Machine-learning estimates, not calculations

formula & method & remark & work of separation [J/m^2] \\
\hline
P4/nmm InBi(001) on Pnma P2O5(100) & ML-predicted r2SCAN+rVV10 & this method failed a lab check: work of separation & 0.21 \\
WC(10-10)/SnO2(101) & ML-predicted r2SCAN+rVV10 & this method failed a lab check: work of separation & 2.15 \\
tetragonal YSi2(001)/CdF2(111) & ML-predicted r2SCAN+rVV10 & this method failed a lab check: work of separation & 0.71 \\
NbSi2(10-10)/NdCd(110) & ML-predicted r2SCAN+rVV10 & - & 2.66 \\
hexagonal NbN(10-10)/Li2Se(110) & ML-predicted r2SCAN+rVV10 & this method failed a lab check: work of separation & 0.69 \\
Ni2Ge(100)/Ir3Si(001) & ML-predicted r2SCAN+rVV10 & - & 4.2 \\
TaN(10-10) (P-62m)/TaGe2(10-10) & ML-predicted r2SCAN+rVV10 & - & 3.99 \\
Sm2O2S(01-11)/InGaSb2(100) [zincblende (110)] & ML-predicted r2SCAN+rVV10 & - & 0.39 \\